ML estimates for known or invented materials

With ML-r2SCAN, we obtain for Y2SeS2 (space group Immm) an electronic permittivity of 5.61. Calculations on yttrium arsenate (space group P6222) with ML-r2SCAN yield an electronic permittivity by r2SCAN of 3.06. Calculations on TlMgNCl2 (space group Pnma) with ML-r2SCAN yield an electronic permittivity by r2SCAN of 4.15. With ML-r2SCAN, we obtain for Ra3Ce2O7 (space group P21) an electronic permittivity by r2SCAN of 4.42. Calculations on RbMg3F7 (space group Pm-3m) with ML-r2SCAN yield an electronic permittivity of 2.00. Calculations on Ag2MoSe4 (space group P-42m) with ML-HSE06 yield an electronic permittivity of 6.14. With ML-PBEsol+U, we obtain for Gd2NiMnO6 (space group R-3) an electronic permittivity of 7.16. With ML-HSE06, on the structure from r²SCAN+U, we obtain for Be4Al2O7 (space group Pmn21) an electronic permittivity in HSE06 of 2.87. Calculations on MgGa2GeN4 (space group Pmn21) with ML-r2SCAN yield an electronic permittivity by r2SCAN of 5.01. Calculations on MgInGa4S7 (space group Pbca) with ML-HSE06 yield an electronic permittivity of 5.70. Calculations on Fe2HfO4 (space group C2/m) with ML-HSE06 yield an electronic permittivity of 4.20. Calculations on magnesium metaborate (space group C2/c) with ML-r2SCAN yield an electronic permittivity by r2SCAN of 2.84.